Crystal  Method  Remark  Result
amorphous Al82Ti10Hf8 oxide  ML-r2SCAN+rVV10  a learned potential made the glass  formation energy per atom -3.29 eV/atom
3C-SiC(001) with an Y3Si5 overlayer  ML-r2SCAN  -  interface energy 1.87 J/m^2